ML-r²SCAN+rVV10 predicts that the (01-15) surface of InAlSeTe (space group P-3m1) has a surface energy of 0.51 J/m2.
ML-PBEsol predicts that LaPt2SnSi (space group P4/nmm) has a bulk modulus of 139 GPa.
ML-r2SCAN gives orthorhombic ordered YZn₀.₅Cd₀.₅PSe₀.₅S₀.₅(010) surface (space group Pmn2₁, No. 31) an ionization energy of 5.37 eV.
ML-r2SCAN predicts that rhombohedral PtMg₈Ge₂ (space group R3m, No. 160) has a formation energy of -0.33 eV/atom.